Surrogate-model predictions

formula & functional & remark & ideal work of separation (W$_{sep}$) [J/m2] \\
\hline
bcc V (110)/rhombohedral KErS$_{2}$ (10$\bar{1}$4) & surrogate r2SCAN+rVV10 & this method failed a lab check: work of separation & 1.6 \\